Values estimated by a neural network for known or invented materials (not simulated directly):

Crystal, Symmetry, Method, R2SCAN gap with the coupling [eV]
O2SrZn, "Cmcm, orthorhombic", ML-r²SCAN with spin–orbit coupling, 2.48